Learned estimates of DFT results (not calculations):

compound, space group, theory, estimated energy band gap [eV]
Ca3 N6 U1 Y2, #12, ML-DFT-r2SCAN, 1.62
Cs2Lu2Cd3Te4S3, C2/m, ML-r2SCAN+rVV10, 1.93